Machine-learning estimates, not calculations

With estimated r²SCAN+rVV10, we obtain for Ta2N(0001) on top of InSb(111)A (remark: this method failed a lab check: work of separation) a work of separation of 2.95 J/m². With estimated r²SCAN+rVV10, we obtain for Pd4Se(100) on top of Nb3Sn(110) a work of separation of 5.25 J/m². With estimated r²SCAN+rVV10, we obtain for ThP(100) on top of Cu2ZnSnSe4(100) (remark: this method failed a lab check: work of separation) a work of separation of 1.39 J/m². With estimated r²SCAN+rVV10, we obtain for CoSn2(101) on top of CaCl2(010) (remark: this method failed a lab check: work of separation) a work of separation of 0.27 J/m². With estimated r²SCAN+rVV10, we obtain for Ir2Si(010) on top of TbMg(100) a work of separation of 3.89 J/m². Calculations on Pt(110) on top of rhombohedral Al2O3(01-12) with estimated r²SCAN+rVV10 (remark: this method failed a lab check: work of separation) yield a work of separation of 1.52 J/m². With estimated r²SCAN+rVV10, we obtain for hexagonal NbN(10-12) on top of Hf2Si(211) a work of separation of 4.08 J/m². With estimated r²SCAN+rVV10, we obtain for ThNi2(0001) on top of BaCl2(001) (remark: this method failed a lab check: work of separation) a work of separation of 0.65 J/m². Calculations on P63/mcm Zr5Al3C(10-11) on Fm-3m Ir(111) with estimated r²SCAN+rVV10 yield a work of separation of 4.67 J/m². Calculations on Nb3Ge(100) on top of RbI(100) with estimated r²SCAN+rVV10 (remark: this method failed a lab check: work of separation) yield a work of separation of 0.82 J/m². Calculations on hexagonal C(0001) on top of Sn(100) with estimated r²SCAN+rVV10 yield a work of separation of 0.34 J/m². With estimated r²SCAN+rVV10, we obtain for PrCd(111) on top of W2C(010) a work of separation of 3.57 J/m². Calculations on InN(0001)A on top of AlN(0001)B with estimated r²SCAN+rVV10 yield a work of separation of 3.27 J/m². Calculations on C2/m Nb6C5(110) on I4/m Ta4N5(100) with estimated r²SCAN+rVV10 yield a work of separation of 2.84 J/m². With estimated r²SCAN+rVV10, we obtain for V5Si3(110) on top of hexagonal CdSe(10-10) (remark: this method failed a lab check: work of separation) a work of separation of 1.89 J/m². With estimated r²SCAN+rVV10, we obtain for Pm-3m HoTl(100) on Fd-3m Ca2Ta2O7(100) (remark: this method failed a lab check: work of separation) a work of separation of 2.58 J/m².